P-3m1 SrMg2As2(10-11) on C2/m HgCdO2(11-1) / ML-r2SCAN+rVV10 / shortest film–substrate distance 2.0 angstrom
bcc V(110) on monoclinic As2Te3(001), lattice match 2 / ML-r2SCAN+rVV10 / shortest film–substrate distance 2.4 angstrom